Estimates for ideal, clean interfaces

MoSe$_2$(0001) covered by TaB(001) | ML-estimated r²SCAN+rVV10 (remark: this method failed a lab check: work of separation) | separation work 1.03 J/m²
Fd-3m ZnAl2S4(111) on P-3m1 SrZn2As2(0001) | ML-estimated r²SCAN+rVV10 | separation work 0.96 J/m²
YNiSb(110) covered by Nb$_3$B$_2$(110) | ML-estimated r²SCAN+rVV10 (remark: this method failed a lab check: work of separation) | separation work 3.37 J/m²
tetragonal YSi$_2$(001) covered by TiAl(001) | ML-estimated r²SCAN+rVV10 | separation work 5.02 J/m²
Im-3m K(100) on Pnma GdGaO3(001) | ML-estimated r²SCAN+rVV10 (remark: this method failed a lab check: work of separation) | separation work 0.74 J/m²
Fd-3m ZnCr2O4(100) on Pm-3m BaSnO3(110) | ML-estimated r²SCAN+rVV10 | separation work 2.1 J/m²
P4/nmm ZrSiS(001) on I41/amd In2S3(001) | ML-estimated r²SCAN+rVV10 (remark: this method failed a lab check: work of separation) | separation work 0.35 J/m²
P-6m2 WN(0001) on Pm-3m Pd3Sn(100) | ML-estimated r²SCAN+rVV10 | separation work 4.83 J/m²
cubic CdS(110) covered by MoSi$_2$(101) | ML-estimated r²SCAN+rVV10 (remark: this method failed a lab check: work of separation) | separation work 1.45 J/m²
Ni(100) covered by Cu$_3$Al(001) | ML-estimated r²SCAN+rVV10 | separation work 4.13 J/m²
MgH$_2$(100) covered by NaMgF$_3$(001) | ML-estimated r²SCAN+rVV10 | separation work 1.26 J/m²
R-3 Y6WO12(10-11) on P4mm BaTiO3(100) | ML-estimated r²SCAN+rVV10 | separation work 2.08 J/m²
P-3m1 CaMg2Sb2(10-11) on Pbca ZnAs(001) | ML-estimated r²SCAN+rVV10 | separation work 0.87 J/m²
Cmcm YGe3(010) on Pnma Sr2Sn(001) | ML-estimated r²SCAN+rVV10 (remark: this method failed a lab check: work of separation) | separation work 1.49 J/m²
BaCu$_2$S$_2$(001) covered by Ti$_5$Te$_4$(110) | ML-estimated r²SCAN+rVV10 (remark: this method failed a lab check: work of separation) | separation work 0.93 J/m²
AgI(100) covered by ZrRu(100) | ML-estimated r²SCAN+rVV10 (remark: this method failed a lab check: work of separation) | separation work 1.95 J/m²
Pm-3m YB6(110) on F-43m ScNiSb(110) | ML-estimated r²SCAN+rVV10 (remark: this method failed a lab check: work of separation) | separation work 2.87 J/m²
Re(0001) covered by LuPd(111) | ML-estimated r²SCAN+rVV10 | separation work 3.34 J/m²
DyH$_2$(111) covered by tetragonal MoO$_2$(100) | ML-estimated r²SCAN+rVV10 | separation work 2.61 J/m²
TaTe$_2$(20$\bar{1}$) covered by CoPt(100) | ML-estimated r²SCAN+rVV10 | separation work 1.74 J/m²
RuSb$_2$(101) covered by SnO$_2$(110) | ML-estimated r²SCAN+rVV10 | separation work 1.64 J/m²
HfB$_{12}$(110) covered by Yb(110) | ML-estimated r²SCAN+rVV10 | separation work 3.77 J/m²
YSi(010) covered by Hf$_5$Si$_3$(10$\bar{1}$0) | ML-estimated r²SCAN+rVV10 | separation work 2.37 J/m²
Mg$_4$Ta$_2$O$_9$(0001) covered by Ba$_4$As$_2$O(101) | ML-estimated r²SCAN+rVV10 | separation work 1.12 J/m²
TlF(100) covered by NbRu(111) | ML-estimated r²SCAN+rVV10 (remark: this method failed a lab check: work of separation) | separation work 1.15 J/m²
ZnTe(111)B covered by hexagonal CdSe(0001)A | ML-estimated r²SCAN+rVV10 | separation work 1.3 J/m²
ScAlO3 (001) [Pnma]/RbLaS2 (0001) [R-3m] interface | ML-estimated r²SCAN+rVV10 | separation work 0.23 J/m²
RbO(011) covered by BaAg$_2$(011) | ML-estimated r²SCAN+rVV10 (remark: this method failed a lab check: work of separation) | separation work 0.5 J/m²
Na(110) covered by PtSb(10$\bar{1}$0) | ML-estimated r²SCAN+rVV10 | separation work 1.35 J/m²
cubic CdSe(100) covered by Ba$_2$ZnN$_2$(001) | ML-estimated r²SCAN+rVV10 | separation work 1.24 J/m²
FePt(101) covered by Co$_2$MnSn(100) | ML-estimated r²SCAN+rVV10 | separation work 4.03 J/m²
Im-3m Fe(110) on I41/a SrAu2O4(110) | ML-estimated r²SCAN+rVV10 (remark: this method failed a lab check: work of separation) | separation work 3.6 J/m²